Surrogate-model predictions

| Crystal | Space group | System | Method | Remark | Result |
|---|---|---|---|---|---|
| CdTe | F-43m | Be migration by the interstitial mechanism, zinc-blende, charge +2 | ML-HSE06 | - | migration barrier 0.71 eV |
| diamond cubic Si | Fd-3m | interstitial N next to interstitial vanadium (V, which isn't a vacancy) | ML-estimated HSE06 | shallow levels aren't counted | transition level below conduction band (+1/0) 0.44 eV |
| α-quartz GeO2 | - | interstitial phosphorus (P(i)) diffusion, charge state +1 | ML-predicted r2SCAN | - | migration barrier 1.37 eV |
| beta-N4Si3 | - | phosphorus–hafnium complex (P(Si)–Hf(Si)) | surrogate HSE06 | - | binding energy (positive if they attract) (Hf_Si(-1) + P_Si(-1) → Hf_Si–P_Si(-2)) 0.91 eV |
| ordered Hf0.5Zr0.5O2 | Pc, no. 7 | hydrogen–selenium complex (H(i)–Se(O)), ordered arrangement of the alloy atoms | ML-estimated HSE06 | shallow levels aren't counted | transition level above valence band (+5/+3) 1.02 eV |
| SiGe | F-43m | Co migration by the interstitial mechanism, ordered zinc-blende, charge +1 | surrogate r2SCAN | - | migration barrier 0.57 eV |
| AsGa | - | interstitial nickel (Ni(i)) diffusion, charge state +2 | estimated HSE06 | - | migration barrier 0.64 eV |
| N2OSi2 | Cmc21, no. 36 | vacancy–tellurium complex (V(N)–Te(N)) | ML-HSE06 | - | binding energy (positive if they attract) (Te_N(+1) + v_N(+1) → Te_N–v_N(+2)) 0.21 eV |
| C | Fd-3m, no. 227 | chlorine–nitrogen complex (Cl(i)–N(C)) | ML-estimated HSE06 | shallow levels aren't counted | transition level above valence band (+2/+1) 0.64 eV |
| theta-Al2O3 | C2/m, no. 12 | hafnium–boron complex (Hf(Al)–B(Al)) | surrogate HSE06 | shallow levels aren't counted | transition level below conduction band (+2/+1) 6.43 eV |
| polar orthorhombic HfO2 | - | interstitial phosphorus (P(i)) diffusion, charge state +1 | ML-predicted r2SCAN | - | migration barrier 1.12 eV |
| GaSb | - | chlorine–carbon complex (Cl(i)–C(Sb)) | estimated HSE06 | shallow levels aren't counted | transition level above valence band (0/-1) 0.68 eV |